# Surrogate-model predictions for materials that may not exist (not calculations)

| compound | space group | system | theory | remark | ε(+/0) − E_v [eV] |
|---|---|---|---|---|---|
| Mg₂P₂Zn | P3m1 | Al-on-Mg substitution (AlMg) | ML-HSE06 hybrid DFT | further charges may be stable | 1.65 |
| Pt2TeO6 | P31m | I on O's site | ML-HSE06 hybrid DFT | further charges may be stable | 1.46 |
| barium hexafluorostannate | R3̄ | O-on-F substitution (OF) | ML-HSE06 hybrid DFT | further charges may be stable | 1.94 |
| AgAlCdTe₃ | Cm | Sn-on-Al substitution (SnAl) | ML-HSE06 hybrid DFT | further charges may be stable | 0.62 |
| Ba₃Bi₂ | R3̄c | Ba-site vacancy (VBa) | ML-HSE06 hybrid DFT | further charges may be stable | 0.14 |
| GaNaO₃Sr | Pna2₁ | Ga-site vacancy (VGa) | ML-r2SCAN with HSE06 band edges | further charges may be stable | 1.51 |
| AlH₄NNa₄ | P4/mmm | Al-site vacancy (VAl) | ML-HSE06 hybrid DFT | further charges may be stable | 1.46 |
| AlInO₄Zn | Cmcm | Cl-on-O substitution (ClO) | ML-DD-RSH-CAM | further charges may be stable | 4.78 |